## Zn$_2$Cs$_2$Po$_2$S in C2/m
ML-r2SCAN + spin-orbit coupling results
conduction spin splitting coefficient α: 0.0000 eV Å